# A fitted model's guesses for known or invented materials (not simulated directly)

Calculations on ordered Sr$_{0.5}$Ca$_{0.5}$Ta$_2$Hf$_4$O$_{14}$ (P1) with ML-r2SCAN yield an estimated lowest direct bandgap of 4.2 eV. With ML-HSE06, we obtain for Ga$_2$AsS (P$\bar{3}$m1) an estimated lowest direct bandgap of 1.6 eV. With ML-HSE06, we obtain for MnFeCuP$_3$O$_{12}$ (Cc) an estimated lowest direct bandgap of 2.3 eV. With ML-HSE06, we obtain for Ag3BrI2 (R-3m) an estimated lowest direct bandgap of 2.3 eV. Calculations on OsBr2F2 (Cmmm) with ML-r2SCAN+rVV10 yield an estimated lowest direct bandgap of 1.2 eV. With ML-HSE06, we obtain for Na2Mg2InCl7 (I4/mmm) an estimated lowest direct bandgap of 5.0 eV. With ML-r2SCAN+U, we obtain for Bi$_2$P$_2$O$_7$ (C2/m) an estimated lowest direct bandgap of 3.2 eV. Calculations on MgCdPdO4 (Imma) with ML-HSE06 yield an estimated lowest direct bandgap of 2.4 eV. Calculations on K$_2$AgVO$_4$ (Pmn2$_1$) with ML-HSEsol yield an estimated lowest direct bandgap of 4.2 eV. Calculations on C$_{10}$H$_8$CdN$_2$O$_2$S$_2$ (P2$_1$/c) with ML-HSE06 yield an estimated lowest direct bandgap of 3.7 eV. With ML-r2SCAN+rVV10, we obtain for Sr$_3$Cd$_3$Hg$_3$Se$_2$S$_7$ (P4/nmm) an estimated lowest direct bandgap of 1.3 eV. Calculations on Tl$_2$PdBr$_4$ (P4/mmm) with ML-HSE06 yield an estimated lowest direct bandgap of 2.0 eV. Calculations on BaFe$_{10}$O$_{17}$ (C2/c) with ML-r2SCAN+U yield an estimated lowest direct bandgap of 0.7 eV. With ML-r2SCAN, we obtain for PtAlTaO$_6$ (P4$_2$nm) an estimated lowest direct bandgap of 1.6 eV. Calculations on monazite-type praseodymium vanadate with ML-r2SCAN+U (remark: 4f levels left out) yield an estimated lowest direct bandgap of 4.0 eV. Calculations on C7H12MnBrN2O7S (P-1) with ML-HSE06 yield an estimated lowest direct bandgap of 3.6 eV. Calculations on RbRhIn2Br6 (R3) with ML-r2SCAN+rVV10 yield an estimated lowest direct bandgap of 1.7 eV. With ML-HSE06, we obtain for Zn$_7$Cu$_2$O$_{11}$ (P2$_1$) an estimated lowest direct bandgap of 1.6 eV. Calculations on SrSe$_2$ (I4/mmm) with ML-GW (G₀W₀@r2SCAN) yield an estimated lowest direct bandgap of 2.3 eV. Calculations on Cu2SiS3 (Imm2) with ML-r2SCAN+rVV10 yield an estimated lowest direct bandgap of 0.5 eV. Calculations on KNaSnAsH (P$\bar{1}$) with ML-r2SCAN+rVV10 yield an estimated lowest direct bandgap of 1.1 eV. With ML-r2SCAN+rVV10, we obtain for C2H6O2 (P21/c) an estimated lowest direct bandgap of 6.4 eV. With ML-r2SCAN, we obtain for Na$_2$Th(NO$_3$)$_6$ (P2$_1$/c) an estimated lowest direct bandgap of 4.1 eV. With ML-HSE06, we obtain for Tm$_6$WO$_{12}$ (R$\bar{3}$) (remark: 4f levels left out) an estimated lowest direct bandgap of 4.5 eV. With ML-HSE06, we obtain for Sr$_2$ErHfRuO$_8$ (P$\bar{1}$) (remark: 4f levels left out) an estimated lowest direct bandgap of 2.5 eV. With ML-HSE06, we obtain for Cu4GeS4 (P21/c) an estimated lowest direct bandgap of 1.5 eV. With ML-HSE06, we obtain for K$_2$NaIrI$_6$ (R$\bar{3}$) an estimated lowest direct bandgap of 2.5 eV. Calculations on K2(N3)Cl (R-3m) with ML-HSE06 yield an estimated lowest direct bandgap of 5.4 eV. Calculations on AgCdF3 (No. 74) with ML-HSE06 yield an estimated lowest direct bandgap of 2.9 eV. Calculations on GeS2 (P2/m) with ML-HSE06 yield an estimated lowest direct bandgap of 3.2 eV. Calculations on Ge10Te3 (Im-3) with ML-r2SCAN+rVV10 yield an estimated lowest direct bandgap of 0.6 eV. Calculations on Mn7Cu3O18 (P1) with ML-HSE06 yield an estimated lowest direct bandgap of 1.8 eV.